{"formula": "a-ZrO2-Ga2O3-In2O3 (molar ratio 75.8:15.5:8.7)", "xc": "ML-r2SCAN+rVV10", "remark": "a learned potential made the glass", "density [g/cm³]": 5.59}
{"formula": "amorphous Y55Al22Ta14Si9 oxide", "xc": "ML-r2SCAN+rVV10", "remark": "a learned potential made the glass", "density [g/cm³]": 5.19}
{"formula": "a-P2O5-ZrO2-HfO2 (molar ratio 33.3:46.7:20)", "xc": "ML-r2SCAN+rVV10", "remark": "a learned potential made the glass", "density [g/cm³]": 4.21}
{"formula": "a-GeO2-SrO (molar ratio 95:5)", "xc": "ML-r2SCAN+rVV10", "remark": "a learned potential made the glass", "density [g/cm³]": 3.83}
{"formula": "a-Nb2O5-La2O3-TiO2 (molar ratio 47.7:32.4:19.8)", "xc": "ML-r2SCAN+rVV10", "remark": "a learned potential made the glass", "density [g/cm³]": 5.21}
{"formula": "a-TiO2-Al2O3-SiO2 (molar ratio 49.1:17:33.9)", "xc": "ML-r2SCAN+rVV10", "remark": "a learned potential made the glass", "density [g/cm³]": 3.11}
{"formula": "amorphous Ta78Si13C9 oxide", "xc": "ML-r2SCAN+rVV10", "remark": "a learned potential made the glass", "density [g/cm³]": 6.46}
{"formula": "amorphous silicon aluminum oxynitride (Al/(Si+Al) = 0.09, N/(N+O) = 0.2)", "xc": "ML-r2SCAN+rVV10", "remark": "a learned potential made the glass", "density [g/cm³]": 2.46}
{"formula": "a-Se72Ge19Mg9", "xc": "ML-r2SCAN+rVV10", "remark": "a learned potential made the glass", "density [g/cm³]": 4.13}
{"formula": "amorphous Si66Ni28Zr6 oxynitride with 24% N", "xc": "ML-r2SCAN+rVV10", "remark": "a learned potential made the glass", "density [g/cm³]": 3.20}
{"formula": "a-HfO2-Nb2O5-Ta2O5-La2O3 (molar ratio 91.3:4.3:3.3:1.1)", "xc": "ML-r2SCAN+rVV10", "remark": "a learned potential made the glass", "density [g/cm³]": 8.92}
{"formula": "a-S89Al11", "xc": "ML-r2SCAN+rVV10", "remark": "a learned potential made the glass", "density [g/cm³]": 2.05}
{"formula": "a-GeO2-SnO2-In2O3-ZnO (molar ratio 42.3:30.9:14.3:12.6)", "xc": "ML-r2SCAN+rVV10", "remark": "a learned potential made the glass", "density [g/cm³]": 5.78}
{"formula": "a-Al2O3-MgO (molar ratio 58.7:41.3)", "xc": "ML-r2SCAN+rVV10", "remark": "a learned potential made the glass", "density [g/cm³]": 3.05}
{"formula": "a-S46Sb29Ge25", "xc": "ML-r2SCAN+rVV10", "remark": "a learned potential made the glass", "density [g/cm³]": 4.19}
{"formula": "a-Y2O3-BaO-Al2O3 (molar ratio 48.1:47.3:4.6)", "xc": "ML-r2SCAN+rVV10", "remark": "a learned potential made the glass", "density [g/cm³]": 5.08}
{"formula": "amorphous Si61Zn34Al5 oxynitride with 46% N", "xc": "ML-r2SCAN+rVV10", "remark": "a learned potential made the glass", "density [g/cm³]": 3.46}
{"formula": "a-Se62S18Ag14Te6", "xc": "ML-r2SCAN+rVV10", "remark": "a learned potential made the glass", "density [g/cm³]": 4.81}
{"formula": "Fe80B13W7 metallic glass", "xc": "ML-DFT (r2SCAN)", "remark": "a learned potential made the glass", "density [g/cm³]": 8.64}
{"formula": "a-SiO2-BaO-GeO2 (molar ratio 71:18:11)", "xc": "ML-r2SCAN+rVV10", "remark": "a learned potential made the glass", "density [g/cm³]": 3.14}
{"formula": "Ge37Ag36Hf27 metallic glass", "xc": "ML-r2SCAN+rVV10", "remark": "a learned potential made the glass", "density [g/cm³]": 10.18}
{"formula": "a-HfO2-SiO2-WO3 (molar ratio 60:23:17)", "xc": "ML-r2SCAN+rVV10", "remark": "a learned potential made the glass", "density [g/cm³]": 6.82}
{"formula": "amorphous Hf82Zr13Al5 oxynitride with 37% N", "xc": "ML-r2SCAN+rVV10", "remark": "a learned potential made the glass", "density [g/cm³]": 9.18}
{"formula": "Co64Ti20B16 metallic glass", "xc": "ML-DFT (r2SCAN)", "remark": "a learned potential made the glass", "density [g/cm³]": 7.49}